Surrogate-model predictions

We ran ML-DFT-HSE06 on F on O's site next to S on O's site in MgO (space group Fm-3m) and found that its binding energy (positive if they attract) (F_O(+1) + S_O(0) → F_O–S_O(+1)) is 0.15 eV.
We ran estimated DFT-HSE06 on As on O's site next to interstitial Ga in beta-Ga2O3 (space group C2/m) and found that its binding energy (positive if they attract) (As_O(+1) + Ga_i(+3) → As_O–Ga_i(+4)) is -0.33 eV.